# Surrogate-model predictions for known or invented materials (not calculations)

When GeSi(CO₃)F₂ in No. 176 is calculated with ML-r2SCAN+U, the conduction-band effective mass along c is 2.9 m₀. When CsSn2(PO4)3 in R-3 is calculated with ML-r²SCAN, the conduction-band effective mass along c is 0.53 m₀. We ran ML-r2SCAN+rVV10 on GeSeO in No. 14 and found that its conduction-band effective mass along c is 0.42 m₀. We ran ML-r2SCAN+rVV10 on K4NaCl6 in P4/mnc and found that its conduction-band effective mass along c is 5.8 m₀. We ran ML-r²SCAN on BaMn₂P₂ in No. 62 and found that its conduction-band effective mass along c is 1.37 m₀. When B₄H₁₄I₆N₂Pb in No. 14 is calculated with ML-r2SCAN+rVV10, the conduction-band effective mass along c is 0.52 m₀. When Sc₃AlSe₆ in No. 36 is calculated with ML-r2SCAN+rVV10, the conduction-band effective mass along c is 1.55 m₀. We ran ML-r2SCAN+U on Mg₂SiF₈ in No. 12 and found that its conduction-band effective mass along c is 0.54 m₀. We ran ML-r2SCAN+U on Na4La3Co5As3O24 in C2 and found that its conduction-band effective mass along c is 8.5 m₀. We ran ML-r²SCAN on double perovskite Sr₂MnMoO₆ in No. 14 and found that its conduction-band effective mass along c is 2.74 m₀. When K₂TcBr₄Cl₂ in No. 12 is calculated with ML-r2SCAN+rVV10, the conduction-band effective mass along c is 3.3 m₀. We ran ML-r2SCAN+rVV10 on C28H32ClRuN8Au4 in I-4 and found that its conduction-band effective mass along c is 11.2 m₀. We ran ML-r²SCAN on K₂LiCd₂F₇ in No. 139 and found that its conduction-band effective mass along c is 0.70 m₀. When Rb4PbI6 in Pbam is calculated with ML-r2SCAN+rVV10, the conduction-band effective mass along c is 1.23 m₀. When Ba2LaSi2H5 in P3m1 is calculated with ML-r²SCAN, the conduction-band effective mass along c is 0.54 m₀. When Na₂Ta₂WS₆ in No. 36 is calculated with ML-r²SCAN, the conduction-band effective mass along c is 0.57 m₀. When Ag₄CoAuS₅ in No. 63 is calculated with ML-r2SCAN+U, the conduction-band effective mass along c is 1.04 m₀. We ran ML-r2SCAN+rVV10 on Si₃CuSbSe₇ in No. 173 and found that its conduction-band effective mass along c is 1.15 m₀. When Rb₂Li₂TiSe₄ in No. 132 is calculated with ML-r2SCAN+rVV10, the conduction-band effective mass along c is 2.34 m₀. When Ca₃AcMoN₅ in No. 156 is calculated with ML-r²SCAN, the conduction-band effective mass along c is 2.59 m₀. We ran ML-r²SCAN on CaGaIO₆ in No. 102 and found that its conduction-band effective mass along c is 0.40 m₀. We ran ML-r2SCAN+rVV10 on N₁₂H₁₈ in No. 148 and found that its conduction-band effective mass along c is 0.90 m₀. When Li₃(Al₁₂H₁₂)At in No. 166 is calculated with ML-r²SCAN, the conduction-band effective mass along c is 0.98 m₀. We ran ML-r2SCAN+U on LiFeGeO4 in Cc and found that its conduction-band effective mass along c is 17.4 m₀.